# Output of a DFT surrogate

With ML-r2SCAN+rVV10 and r2SCAN, we obtain for monoclinic rubidium tetraiodozincate (P21) a size of hydrostatic d of 6.0 pC/N.

Calculations on tetragonal FeSnMoO6 (P42nm) with ML-PBEsol+U yield a size of hydrostatic d of 0.7 pC/N.

With ML-r2SCAN+rVV10 and r2SCAN, we obtain for monoclinic Sr12Ge2Sb7P3O13 (Cm) a size of hydrostatic d of 2.2 pC/N.

With ML-r²SCAN, we obtain for monoclinic Ag2MgSiO4 (Pc) a size of hydrostatic d of 0.9 pC/N.

Calculations on CoLaNbNiO6 (P1) with ML-r2SCAN+U and HSE06 yield a size of hydrostatic d of 1.9 pC/N.

With ML-r2SCAN+rVV10 and r2SCAN, we obtain for orthorhombic Ra2ZnAs2 (Cmc21) a size of hydrostatic d of 4.3 pC/N.

Calculations on triclinic K2Ta2CdSb2O12 (P1) with ML-r²SCAN yield a size of hydrostatic d of 2.2 pC/N.

Calculations on monoclinic AgZnInS3 (Cm) with ML-r2SCAN+rVV10 and r2SCAN yield a size of hydrostatic d of 0.5 pC/N.

With ML-r²SCAN, we obtain for Mg2CaMoN4 (I-42m) a size of hydrostatic d of 0.1 pC/N.

With ML-r2SCAN+rVV10 and r2SCAN, we obtain for monoclinic AgZnInO3 (Cm) a size of hydrostatic d of 1.0 pC/N.

Calculations on La3(SeO6)(AcO3) (P63) with ML-r²SCAN yield a size of hydrostatic d of 1.6 pC/N.

Calculations on orthorhombic Sc2Sn3O6 (Pca21) with ML-r2SCAN+rVV10 and r2SCAN yield a size of hydrostatic d of 12.1 pC/N.

Calculations on monoclinic lithium yttrium polyphosphate (P21) with ML-r²SCAN yield a size of hydrostatic d of 2.0 pC/N.

With ML-r²SCAN, we obtain for orthorhombic Ba2Ca4Si3Ge3N12 (Pmn21) a size of hydrostatic d of 0.8 pC/N.

Calculations on CuHg2AlTe4 (I-4) with ML-r²SCAN yield a size of hydrostatic d of 0.0 pC/N.

With ML-r²SCAN, we obtain for tetragonal SnGe2Si (I-42d) a size of hydrostatic d of 0.0 pC/N.

Calculations on trigonal RbIrPbH6 (P3m1) with ML-r2SCAN+rVV10 and r2SCAN yield a size of hydrostatic d of 5.8 pC/N.

With ML-r²SCAN, we obtain for Na2ZnGeO4 (I-4) a size of hydrostatic d of 0.2 pC/N.

With ML-r²SCAN, we obtain for tetragonal CdMgS2 (I-42d) a size of hydrostatic d of 0.0 pC/N.

With ML-r2SCAN+rVV10 and r2SCAN, we obtain for cubic In7BAs8 (F-43m) a size of hydrostatic d of 0.0 pC/N.

With ML-r²SCAN, we obtain for triclinic BaTbCaNbO6 (P1) a size of hydrostatic d of 2.7 pC/N.

Calculations on orthorhombic ScSb3S6 (Cmc21) with ML-r²SCAN yield a size of hydrostatic d of 7.7 pC/N.

With ML-r²SCAN, we obtain for triclinic Ac2O2(TeO3) (P1) a size of hydrostatic d of 5.4 pC/N.

With ML-r²SCAN, we obtain for hexagonal Ho3CuSnSe7 (P63) a size of hydrostatic d of 6.1 pC/N.